Surrogate-model predictions

{"compound": "I4/mcm Ta₂Ni(110)/Pmmn CrSBr(001) interface", "method": "ML-predicted r2SCAN+rVV10", "remark": "this method failed a lab check: work of separation", "work of separation [J/m²]": 0.82}
{"compound": "Pnma PtSi(100)/Fm-3m Li₂S(111) interface", "method": "ML-predicted r2SCAN+rVV10", "remark": "this method failed a lab check: work of separation", "work of separation [J/m²]": 0.97}
{"compound": "Cmcm TiSi₂(001)/Fm-3m Pb(100) interface", "method": "ML-predicted r2SCAN+rVV10", "work of separation [J/m²]": 1.24}
{"compound": "Pm-3m AuZn(110) on C2/m Ta2Te3(20-1)", "method": "ML-predicted r2SCAN+rVV10", "work of separation [J/m²]": 0.69}
{"compound": "I4₁md NbP(103)/Pnma SrCaSn(100) interface", "method": "ML-predicted r2SCAN+rVV10", "remark": "this method failed a lab check: work of separation", "work of separation [J/m²]": 1.32}
{"compound": "Pm-3n Nb3Pt(110) on C2221 Y3TaO7(010)", "method": "ML-predicted r2SCAN+rVV10", "remark": "this method failed a lab check: work of separation", "work of separation [J/m²]": 2.64}
{"compound": "P-421m AgYTe2(001) on Fm-3m CaTe(100)", "method": "ML-predicted r2SCAN+rVV10", "work of separation [J/m²]": 0.33}
{"compound": "P6₃/mmc Re(0001)/R-3 SbI₃(01-12) interface", "method": "ML-predicted r2SCAN+rVV10", "remark": "this method failed a lab check: work of separation", "work of separation [J/m²]": 1.81}
{"compound": "P63/mmc Re(10-11) on Cmcm Fe3Al2Si4(010)", "method": "ML-predicted r2SCAN+rVV10", "work of separation [J/m²]": 4.15}
{"compound": "Pmmn Cu₃Sn(100)/I4/mcm Hf₂Ge(112) interface", "method": "ML-predicted r2SCAN+rVV10", "work of separation [J/m²]": 2.88}
{"compound": "P63/mmc Zr3Al3C5(0001) on Fm-3m Pb(110)", "method": "ML-predicted r2SCAN+rVV10", "work of separation [J/m²]": 1.5}
{"compound": "P6₃/mmc InSe(0001)/P-3m1 BaMg₂Bi₂(0001) interface", "method": "ML-predicted r2SCAN+rVV10", "work of separation [J/m²]": 0.31}